Estimates for ideal, clean interfaces

crystal	theory	remark	result
Ca(001) on Li2O(110) (antifluorite structure)	estimated r2SCAN+rVV10	this method failed a lab check: a work of adhesion's change between two substrates	interface separation energy 0.76 J m-2
KI (100) [Fm-3m] on BN (100) [F-43m]	estimated r2SCAN+rVV10	-	work of separation per unit area 0.32 J m-2